Neural-network predictions for known or invented materials

Cs₂K₂B₁₀O₁₇ (space group No. 15) / ML-r²SCAN / estimated hydrostatic deformation potential of the lowest direct gap (dE/d ln V) -4.66 eV